## TaN/AlGaSb₂(001)
ML-r2SCAN meta-GGA results
interface energy: -0.54 J/m²

## Zr₃Si₂/ZnSe(001)
ML-r2SCAN meta-GGA results
interface energy: -0.02 J/m²

## Mg₂Au/N-terminated diamond(110)
ML-r2SCAN meta-GGA results
interface energy: 4.85 J/m²

## Fe/ZnS(001)
ML-r2SCAN meta-GGA results
interface energy: 3.34 J/m²